Estimates, from a fitted model

Columns: ML-estimated bandgap [eV]; ML-estimated formation enthalpy per atom [eV per atom]; ML-estimated modulus of compression [GPa]; ML-estimated volume per atom [Å³]
CuSScSe3Zr: 0.8, -1.46, 66, 21.7
Sr3Sc6CdGa4S19: 2.4, -1.76, 60, 21.8
Al0.7Fe0.3NbO4: 2.7, -2.91, 190, 11.53
GeSeTe: 1.1, -0.22, 21.3, 29.5
CuKO3Zr: 3.0, -2.49, 78, 15.54
Cs4SrHg13S16: 1.6, -0.61, 36.6, 27.3
K2.94Cs0.06NdSi6O15: 6.6, -3.11, 58, 14.81
Br6Li3Sm: 5.0, -1.98, 21.5, 26.1